Estimated by a model fitted to DFT

[surrogate r2SCAN+rVV10] PrH2(110) (Fm-3m) deposited on VB(111) (Cmcm): work per unit area to separate the interface into two free surfaces = 2.13 J m⁻²
[surrogate r2SCAN+rVV10] Pd(111) (Fm-3m) deposited on Ni2B(110) (I4/mcm): work per unit area to separate the interface into two free surfaces = 3.94 J m⁻²
[surrogate r2SCAN+rVV10] Pd7Se2(001) (P2_1/c) deposited on IrGe(011) (Pnma): work per unit area to separate the interface into two free surfaces = 2.53 J m⁻²
[surrogate r2SCAN+rVV10] HoTe(100) (Fm-3m) deposited on V3B4(001) (Immm): work per unit area to separate the interface into two free surfaces = 2.41 J m⁻²
[surrogate r2SCAN+rVV10] LaCd(111) (Pm-3m) deposited on PaAs(100) (Fm-3m): work per unit area to separate the interface into two free surfaces = 1.54 J m⁻²
[surrogate r2SCAN+rVV10] CaSe(100) (Fm-3m) deposited on Ba2MgWO6(100) (Fm-3m): work per unit area to separate the interface into two free surfaces = 1.38 J m⁻²
[surrogate r2SCAN+rVV10] Ta2N(0001) (P-31m) deposited on PbSe(100) (Fm-3m) (remark: this method failed a lab check: work of separation): work per unit area to separate the interface into two free surfaces = 2.65 J m⁻²
[surrogate r2SCAN+rVV10] CdP2(100) (Pna2_1) deposited on SrMoO4(001) (I4_1/a): work per unit area to separate the interface into two free surfaces = 0.59 J m⁻²
[surrogate r2SCAN+rVV10] ZnIn2Te4(001) (I-4) deposited on GeTe(110) (Fm-3m): work per unit area to separate the interface into two free surfaces = 0.57 J m⁻²
[surrogate r2SCAN+rVV10] CrB4(001) (Pnnm) deposited on Cd(0001) (P6_3/mmc): work per unit area to separate the interface into two free surfaces = 1.87 J m⁻²
[surrogate r2SCAN+rVV10] Ru(10-10) (P6_3/mmc) deposited on ZrW2(100) (Fd-3m): work per unit area to separate the interface into two free surfaces = 5.61 J m⁻²
[surrogate r2SCAN+rVV10] Fm-3m LaSe(100) on I-4m2 KGa3(112) (remark: this method failed a lab check: work of separation): work per unit area to separate the interface into two free surfaces = 1.14 J m⁻²